Output of a DFT surrogate for known or invented materials (not calculations).

1. a-Y2O3-GeO2 (37.9 mol% Y2O3, balance GeO2): ML-r2SCAN+rVV10 (remark: a learned potential made the glass) ΔE_form -2.90 eV atom⁻¹
2. Ag3VTe3S (R3m, no. 160), vanadium vacancy defect: ML-hybrid DFT (HSE06) (remark: further charges may be stable) (0/−1) CTL above the VBM 0.43 eV
3. La3Pt on amorphous HfO2 with 4.5 O/nm² between them: ML-DFT (r2SCAN) (remark: a learned potential made the glass) rigid work of separation 3.60 J m⁻²
4. GaAlSbAs (R3m, no. 160), copper interstitial: an ML model of the study of a defect (r2SCAN, against HSE06's band edges) (remark: further charges may be stable) ΔH_f of the defect at E_F = E_VBM + E_g/2 in its most favorable growth limit 1.23 eV